Surrogate-model predictions

- HfSiO4 (I41/amd), Sr on Hf's site next to interstitial H: ML-HSE binding energy (energy cost of separating the pair) for Sr_Hf²⁻ + H_i⁻ → (Sr_Hf-H_i)³⁻ -0.48 eV
- sphalerite zinc selenide, complex formed by Sn incorporated on the Zn sublattice and interstitial Co: estimated HSE binding energy (energy cost of separating the pair) for Sn_Zn⁰ + Co_i⁺ → (Sn_Zn-Co_i)⁺ 0.35 eV
- 3C-silicon carbide, complex formed by Ga incorporated on the C sublattice and S incorporated on the Si sublattice: surrogate HSE binding energy (energy cost of separating the pair) for Fermi level at the valence band maximum 0.6 eV
- beta-Ga2O3 (C2/m), C on O's site next to interstitial vanadium (V, which isn't a vacancy): ML-estimated HSE binding energy (energy cost of separating the pair) for C_O⁰ + vanadium_i⁺ → (C_O-vanadium_i)⁺ 1.78 eV